HfSe3(10-1) (P2_1/m)/Sr2SnS4(010) (Ama2) heterojunction by ML-r2SCAN+rVV10 with HSE06 band edges → VBM of HfSe3 relative to Sr2SnS4 1.07 eV
YCuO2(11-20) (P6_3/mmc)/Cu2ZnGeS4(001) (I-42m) heterojunction by ML-r2SCAN+rVV10 with HSE06 band edges → VBM of YCuO2 relative to Cu2ZnGeS4 -0.55 eV